| compound | symmetry | theory | C11 [GPa] |
|---|---|---|---|
| Ti5WCa4 | P4/mmm, #123 | ML-r²SCAN | 95 |
| Sr2CoGe | R3m, #160 | ML-r2SCAN+rVV10 | 67 |
| Sm2Sn2Co15 | R-3m, #166 | ML-r²SCAN | 240 |
| La2Cu3Si3Pt13 | P1, #1 | ML-r²SCAN | 264 |
| ErOsSn2 | Pnma, #62 | ML-r²SCAN | 173 |
| Rh2GeAs | Pmc21, #26 | ML-r²SCAN | 282 |
| YTiZn4 | Pmmm, #47 | ML-r²SCAN | 168 |
| Ba2GaGe | C222, #21 | ML-r²SCAN | 57 |
| TlNbO3 | R-3, #148 | ML-r2SCAN+rVV10 | 145 |
| Ba2La8Cu5NiAgSn4 | P-4m2, #115 | ML-r²SCAN | 81 |
| Hf7Fe17Ge8 | Fm-3m | ML-r²SCAN | 259 |
| Ac2Te5 | Cmcm, #63 | ML-r2SCAN+rVV10 | 93 |